Machine-learning estimates, not calculations

beta-Ga2O3 (C2/m), Li on Ga's site next to W on Ga's site | surrogate HSE | binding energy (positive if they attract) (Fermi level at the host's own trapped hole's level) -0.2 eV
monoclinic HfO2, complex of a Fe-for-Hf substitution and a Te-for-O substitution | ML-predicted HSE (remark: shallow levels aren't counted) | transition level above valence band (+4/+3) 1.09 eV
wurtzite GaN, complex of a Zn-for-Ga substitution and Mn in an interstitial position | surrogate HSE | binding energy (positive if they attract) (Fermi level at mid-gap) 1.6 eV
theta-Al2O3, complex of the O vacancy and Ni in an interstitial position | surrogate HSE (remark: shallow levels aren't counted) | transition level above valence band (+3/+2) 1.76 eV
4H-SiC, complex of a Sb-for-C substitution and F in an interstitial position | ML-estimated HSE (remark: shallow levels aren't counted) | transition level above valence band (+1/0) 0.63 eV
bixbyite In2O3 (Ia-3), Ge on In's site next to La on In's site | estimated HSE | binding energy (positive if they attract) (Ge_In(+1) + La_In(0) → Ge_In–La_In(+1)) 0.2 eV
low quartz (SiO2), complex of a Lu-for-Si substitution and a Mg-for-Si substitution | estimated HSE (remark: shallow levels aren't counted) | transition level above valence band (-2/-3) 4.91 eV
zircon (ZrSiO4), complex of a La-for-Zr substitution and a W-for-Zr substitution | ML-HSE | binding energy (positive if they attract) (La_Zr(-1) + W_Zr(-1) → La_Zr–W_Zr(-2)) -0.12 eV
m-ZrO2, complex of N in an interstitial position and an O interstitial | ML-estimated HSE | binding energy (positive if they attract) (N_i(0) + O_i(0) → N_i–O_i(0)) 1.22 eV
wurtzite AlN (P63mc), complex of a Cl-for-N substitution and an In-for-Al substitution | ML-HSE (remark: shallow levels aren't counted) | transition level below conduction band (+1/0) 1.08 eV
hexagonal La2O3 (P-3m1), C on O's site next to Ti on La's site | surrogate HSE (remark: shallow levels aren't counted) | transition level above valence band (+7/+5) 2.24 eV
alpha-SnO (P4/nmm), complex of a F-for-O substitution and vanadium in an interstitial position | ML-HSE | binding energy (positive if they attract) (between neutral defects) -0.09 eV
rhombohedral LaAlO3, complex of a Si-for-O substitution and a Sn-for-La substitution | surrogate HSE (remark: shallow levels aren't counted) | transition level below conduction band (+1/0) 2.18 eV
rutile GeO2, complex of an Al-for-Ge substitution and a P-for-O substitution | estimated HSE | binding energy (positive if they attract) (Al_Ge(-1) + P_O(-1) → Al_Ge–P_O(-2)) -0.73 eV
InGaZnO4 (P2/m), complex of an Al-for-Zn substitution and a Sc-for-In substitution, ordered alloy phase | estimated HSE | binding energy (positive if they attract) (Al_Zn(+1) + Sc_In(0) → Al_Zn–Sc_In(+1)) 0.03 eV
LiTaO3 (R3c), In migration by the interstitial mechanism, rhombohedral, charge +3 | estimated r²SCAN | migration barrier 2.04 eV